Surrogate-model predictions for known or invented materials:

With ML-r2SCAN with HSE06's shift, we obtain for amorphous SiTiZrOx (Si:Ti:Zr = 47:39:14) (remark: a learned potential made the glass; this method failed a lab check) a predicted Tauc gap of 4.51 eV.
Calculations on amorphous Al0.66Ba0.34Ox with ML-r2SCAN with HSE06's shift (remark: a learned potential made the glass; this method failed a lab check) yield a predicted Tauc gap of 5.27 eV.
With ML-r2SCAN with HSE06's shift, we obtain for amorphous Hf0.52Al0.35Si0.13Ox (remark: a learned potential made the glass; this method failed a lab check) a predicted Tauc gap of 5.77 eV.
With ML-r2SCAN with HSE06's shift, we obtain for amorphous Al0.45Si0.31Ta0.24Ox (remark: a learned potential made the glass; this method failed a lab check) a predicted Tauc gap of 5.13 eV.